Machine-learning estimates, not calculations

fluorite-type CaF2, migration of the Sr interstitial, doubly positive | ML-DFT-r2SCAN | migration barrier: 2.42 eV
zinc-blende GaAs, diffusion of Ga-site Fe via Ga vacancies, net charge -5 | surrogate DFT-HSE06 | migration barrier: 1.97 eV